Estimates for ideal, clean interfaces

crystal, functional, remark, work of separation [J/m²]
hexagonal TiB2 (10-12) with a cubic ScPt (110) overlayer, surrogate r2SCAN+rVV10, -, 3.2
tetragonal TaP (001) with a tetragonal Hf2Si (001) overlayer, surrogate r2SCAN+rVV10, -, 5.2
rhombohedral NiCl2 (0001) with a cubic ThRh3 (111) overlayer, surrogate r2SCAN+rVV10, this method failed a lab check: work of separation, 0.6
I4/mcm Hf2Si(211) on P-3m1 HfTe2(0001), surrogate r2SCAN+rVV10, -, 1
F-43m GaSb(110) on R-3m KLaO2(10-14), surrogate r2SCAN+rVV10, -, 0.4
tetragonal CaMoO4 (001) with a tetragonal Hf5Te4 (110) overlayer, surrogate r2SCAN+rVV10, this method failed a lab check: work of separation, 1
hexagonal NbAu2 (10-11) with a hexagonal Re (10-10) overlayer, surrogate r2SCAN+rVV10, -, 4.2
tetragonal Na2HgO2 (001) with a rhombohedral FeBO3 (10-11) overlayer, surrogate r2SCAN+rVV10, -, 0.9
trigonal MgBr2 (0001) with a tetragonal Nb4O5 (201) overlayer, surrogate r2SCAN+rVV10, this method failed a lab check: work of separation, 0.4
hexagonal PtSn (10-10) with a cubic LaMg (110) overlayer, surrogate r2SCAN+rVV10, -, 2.7
Pm-3m YMg(110) on Fd-3m Ag2MoO4(110), surrogate r2SCAN+rVV10, this method failed a lab check: work of separation, 3.8
orthorhombic SrIn2O4 (001) with a cubic HfN (100) overlayer, surrogate r2SCAN+rVV10, this method failed a lab check: work of separation, 2.8
cubic ScRh3 (100) with an orthorhombic PtGe2 (101) overlayer, surrogate r2SCAN+rVV10, -, 3.8
Pm-3m SrTl(110) on F-43m CdS(100), surrogate r2SCAN+rVV10, this method failed a lab check: work of separation, 1.3
cubic Ni (100) with a tetragonal ZrSiS (001) overlayer, surrogate r2SCAN+rVV10, -, 2.6
Cc Ga2Se3(010) on F-43m ScPtSb(110), surrogate r2SCAN+rVV10, -, 1.2